Machine-learned estimates follow: all values approximate what the named method would give, and none is a calculation or measurement. Some random noise has been added.

The predicted neutral-state binding energy for N substituting for Sb directly beside vanadium at a site normally held by Ga in zinc-blende GaSb, using estimated HSE06, is about 1.1 eV.
The entry for α-quartz SiO2 with one Ag atom in an interstitial position sitting right next to the H_O substitutional defect records the estimated HSE06 pair binding strength (energy by which the neutral pair lies below its separate neutral constituents) as about 2.6 eV.
In estimated r2SCAN, the bulk-to-interface segregation energy associated with F at an interstitial site at an interface site in the V3Ge (relaxed from COD 1538974)/Si(111) stack (remark: an idealized interface) is about -0.8 eV.
In the case of the In_Ge substitutional defect at an interface site in the Mo3Si (A15)/Ge(001) stack (remark: an idealized interface), the segregation energy (best interface site versus semiconductor bulk, negative values favour pile-up) from estimated r2SCAN is -0.80 eV.
System: the Ni_i defect at the interface of Si(001) with an overlayer of WSi2 (MoSi2 type) (remark: an idealized interface); functional: estimated r2SCAN; bulk-to-interface segregation energy: -1.7 eV.
